Machine-learning estimates, not calculations

With ML-r²SCAN+rVV10, we obtain for Fm-3m ScSe(100) on Pm-3m ZrRh3(110) a work of separation of 3.16 J m⁻². With ML-r²SCAN+rVV10, we obtain for Cmc2_1 SrBi2Ta2O9(100) with a P-31m PbSb2O6(10-12) overlayer a work of separation of 1.36 J m⁻². Calculations on Ni(001)/KCl(110) with ML-r²SCAN+rVV10 (remark: this method failed a lab check: a work of adhesion's change between two substrates) yield a work of separation of 0.62 J m⁻². With ML-r²SCAN+rVV10, we obtain for P63/mmc Dy(10-10) on R-3c LaAlO3(01-12) (remark: this method failed a lab check: work of separation) a work of separation of 2.3 J m⁻². Calculations on R-3m Bi(01-12) on I4/mcm Ta2B(101) with ML-r²SCAN+rVV10 yield a work of separation of 2.5 J m⁻². Calculations on Fm-3m LiI(111) with a R-3 YI3(0001) overlayer with ML-r²SCAN+rVV10 yield a work of separation of 0.23 J m⁻². With ML-r²SCAN+rVV10, we obtain for Ti(0001)/HfSi(111) (remark: this method has passed no lab check, and failed one on pairs that react) a work of separation of 4.13 J m⁻². Calculations on P4_12_12 Ti5Si4(001) with a Pm-3m BaNbO3(100) overlayer with ML-r²SCAN+rVV10 yield a work of separation of 2.79 J m⁻².